Estimated by a model fitted to DFT

{"formula": "monoclinic HfZrO4 (001) [ferroelectric hafnia (100)] on a hexagonal CdSe (11-20) substrate", "xc": "ML-estimated r²SCAN+rVV10", "ideal work of separation [J m-2]": 0.83}
{"formula": "hexagonal Ti2GaN (0001) on a hexagonal AlN (10-10) substrate", "xc": "ML-estimated r²SCAN+rVV10", "remark": "this method failed a lab check: work of separation", "ideal work of separation [J m-2]": 3.69}
{"formula": "orthorhombic CdP2 (010) on a cubic Rb2PtCl6 (100) substrate", "xc": "ML-estimated r²SCAN+rVV10", "ideal work of separation [J m-2]": 0.52}
{"formula": "orthorhombic As2O5 (110) on a trigonal GaPO4 (0001) substrate", "xc": "ML-estimated r²SCAN+rVV10", "ideal work of separation [J m-2]": 1.38}